Values estimated by a neural network.

an ML model of a dielectric-dependent hybrid + SOC run on interface of PbZrxTi1−xO3 (x = 0.25) with YScO3, pseudomorphic on Ba0.5Sr0.5Zr0.75Hf0.25O3(001) (remark: this method failed a lab check) finished: valence band offset (PbZr0.25Ti0.75O3 relative to YScO3) = 0.85 eV
ML-r2SCAN meta-GGA run on CaZnGeW2O10 (P-1) finished: B0 = 121 GPa
ML-r²SCAN+rVV10 with HSE06 band edges run on Co(0001)/MoS2 monolayer (remark: this method failed a lab check) finished: Schottky barrier Φn = 0.68 eV
ML-HSE06 hybrid DFT run on (100)-oriented Na3AlSe3 surface (P2_1/c, #14), from the bulk band edges finished: ionization potential (IP) = 5.24 eV